Machine-learning estimates for materials that may not exist (not calculations):

ML-r2SCAN meta-GGA run on Zr₃Au/InGaP₂(001) metal-semiconductor junction finished: specific interfacial energy = -1.07 J m⁻²
ML-r2SCAN meta-GGA run on non-crystalline iron-tantalum-phosphorus (56 at.% Fe, 18 at.% Ta and 26 at.% P) (remark: a learned potential made the glass) finished: mass density = 9.34 g/cm³
ML-r2SCAN+rVV10 run on CuAgSe₄ (Cm), (112̄) facet finished: work function = 5.21 eV
ML-r2SCAN meta-GGA run on Cs₂Hf₄GaN₄O₂ (P2/c) finished: estimated VBM–CBM gap = 0.00 eV
ML-r2SCAN+rVV10 with HSE06 band edges run on monolayer WSi2N4 on CuZn(110) (remark: this method failed a lab check) finished: barrier height ΦBn = 1.49 eV
ML-r2SCAN+rVV10 with HSE06 band edges run on Pt(111)/phosphorene monolayer (remark: this method failed a lab check) finished: barrier height ΦBn = 0.37 eV
ML-r2SCAN meta-GGA run on SiGaP (P2₁/c) finished: εs = 12.4
ML-r2SCAN+rVV10 run on TiAlCuSnRu₄ (I4/mmm) finished: incompressibility = 230 GPa
ML-HSE06 hybrid DFT run on NGePd (P2₁) finished: estimated VBM–CBM gap = 0.00 eV
ML-r2SCAN meta-GGA run on amorphous Sb24Lu8S58Se10 (remark: a learned potential made the glass) finished: static relative permittivity = 17.2
ML-RPBE run on La₂Co₃Ru (C2/m), (100) facet finished: RPBE-calculated oxygen adsorption energy ΔE_O* = -1.89 eV
ML-r2SCAN+rVV10 run on hcp Os(101̄0)/cubic CdF₂(111) stack (remark: this method failed a lab check) finished: interfacial work of separation = 1.10 J m⁻²
ML-r2SCAN meta-GGA run on AcCuBi₂ (I4/mmm) finished: estimated VBM–CBM gap = 0.00 eV
ML-RPBE run on AlZnCrB₆Pt₂₀ (R3m), (213̄1) facet finished: RPBE-calculated hydrogen adsorption energy ΔE_H* = -0.39 eV
ML-r2SCANh run on molybdenum trioxide (P2₁/c) (remark: without LO-TO splitting) finished: highest optical phonon frequency at Γ = 1061 cm⁻¹
an ML model of a dielectric-dependent hybrid with spin–orbit coupling run on LaScO₃–LaLuO₃ heterointerface (substrate: KTaO₃(001)) (remark: this method failed a lab check) finished: conduction band lineup (LaLuO₃ measured from LaScO₃) = 0.75 eV
ML-r2SCAN meta-GGA run on SrIr₂As₂ (I4/mmm) finished: αV/3 at 300 K = 13.7 ppm/°C
ML-HSE06+D3 run on Ag₂InBS₄ (I4̄) finished: estimated VBM–CBM gap = 2.29 eV
ML-r2SCAN+rVV10 run on hexagonal Mg(0001)/rhombohedral CsGeI₃(112̄0) stack, lattice match 2 (remark: this method failed a lab check) finished: interfacial work of separation = 0.35 J m⁻²
ML-r2SCAN meta-GGA run on ZrTa₄GeO₁₄ (P1̄) finished: E_f = -2.99 eV atom⁻¹
ML-r2SCAN+rVV10 run on BaScBSe4 (P21/m), (102) surface finished: surface formation energy = 0.42 J m⁻²
ML-r2SCAN meta-GGA run on SrInNbO₅ (C2/c) finished: shear modulus = 37.0 GPa
an ML model of a dielectric-dependent hybrid with spin–orbit coupling run on β-AlInₓGa₁₋ₓO₃ (x = 0.25)–β-(InₓGa₁₋ₓ)₂O₃ (x = 0.125) heterointerface (substrate: β-AlIn₀.₂₅Ga₀.₇₅O₃(001)) (remark: this method failed a lab check) finished: valence band lineup (β-AlIn₀.₂₅Ga₀.₇₅O₃ measured from β-In₀.₂₅Ga₁.₇₅O₃) = -0.15 eV
ML-r2SCAN meta-GGA run on Mg4Pd9N24 (P-1) finished: plasma frequency = 1.94 eV
ML-r2SCAN+D3 run on silicon-antimony-tellurium-selenium glass (24 at.% Si, 8 at.% Sb, 12 at.% Te and 56 at.% Se) (remark: a learned potential made the glass) finished: per-atom formation energy = -0.29 eV atom⁻¹
ML-r2SCAN meta-GGA run on a-Al₂O₃ covered by crystalline MoTiN₂, with 2 interfacial O atoms per nm² (remark: a learned potential made the glass; this method failed a lab check) finished: effective work function of the metal on the dielectric = 4.63 eV
ML-HSE06 hybrid DFT run on PtGeSiO₆ (P312) finished: estimated VBM–CBM gap = 3.46 eV
ML-RPBE run on copper metasilicate (P1̄), (001) facet finished: RPBE-calculated hydrogen adsorption energy ΔE_H* = -0.29 eV
ML-r2SCAN meta-GGA run on RaLi3Hf2ScO8 (P-4m2) finished: estimated VBM–CBM gap = 4.08 eV
ML-RPBE run on Fe₁₀Co₅Ni₃Ge₉ (P3̄), (0001) facet finished: DFT-RPBE OH adsorption energy = -0.09 eV
ML-r2SCAN meta-GGA run on amorphous Al40Se35Mo22Fe3 oxide (remark: a learned potential made the glass) finished: static relative permittivity = 8.0
ML-r2SCAN+rVV10 with HSE06 band edges run on tetragonal PbClF(001)/tetragonal CdZnTe₂(100) [zincblende (110)] heterointerface finished: valence band lineup (PbClF measured from CdZnTe₂) = -2.71 eV